crystal & symmetry & case & theory & remark & result \\
\hline
Na(NH$_{3}$)I(001) slab & P2$_{1}$/m & - & ML-DFT (r2SCAN) & - & VBM depth below vacuum 5.94 eV \\
MnCoAl$_{4}$ & P4/nbm & - & ML-DFT (r2SCAN) & - & incompressibility 115 GPa \\
sodium indate & R-3m & neutral $\mathrm{V_{O}}$ center, O-rich growth conditions & ML-DFT (r2SCAN) & - & formation energy E$_{f}$ 4.82 eV \\
amorphous In50Cu43Ti7 oxide & - & - & ML-r²SCAN+rVV10 & a learned potential made the glass & mass per unit volume 6.29 g/cc \\
ZrO(OH)2 & P21/c & - & ML-DFT (r2SCAN) & - & modulus of rigidity (G) 52 GPa \\
BaCd$_{2}$Sb$_{2}$ & P-3m1 & - & ML-r²SCAN+rVV10 & - & m$_{e}$* 0.138 m_e \\
Cs2RhNp3O12 & P-1 & - & ML-DFT (r2SCAN) & - & estimated band gap 0.37 eV \\
Al$_{3}$Sc(111) on HfN(001) (rock salt type) & - & - & ML-r²SCAN+rVV10 & this method failed a lab check & work of interfacial separation per unit area 2.17 J m-2 \\
Al2Fe3SiGe2RhAu3 & Cm & - & ML-DFT (r2SCAN) & - & estimated band gap 0.00 eV \\
SrErCuS$_{3}$ & Cmcm & $\mathrm{V_{S}}$ center, defect formation energy minimized over growth conditions & ML-r²SCAN+rVV10 with HSE06 band edges & further charges may be stable & defect formation energy at mid-gap 2.71 eV \\
ZnTe(100) covered by InGaO$_{3}$(11-20), fit 2 & - & - & ML-r²SCAN+rVV10 with HSE06 band edges & - & hole barrier from the film into the substrate -2.60 eV \\
CaMg$_{7}$Ga$_{4}$B$_{4}$O$_{20}$ & Pbam & - & ML-r²SCAN+U & without LO-TO splitting & highest Γ-point phonon frequency 1301 1/cm \\